ML estimates for known or invented materials (not first-principles results).

Calculations on Lu3N2 in C2/m with ML-r²SCAN yield a predicted band gap E_g of 0.00 eV.
Calculations on MnSb2O6Te in C2/c with ML-r2SCAN+U yield a predicted band gap E_g of 2.43 eV.